Approximate values from a learned model for materials that may not exist (not calculations):

Compound  Functional  Remark  Conduction band offset ΔEc (positive if lower in In0.4375Ga0.5625As0.9375Sb0.0625) [eV]
In0.4375Ga0.5625As0.9375Sb0.0625/Cd0.125Mg0.875Se on AlP0.375Sb0.625(110)  ML-HSE06 + SOC  this method failed a lab check  0.89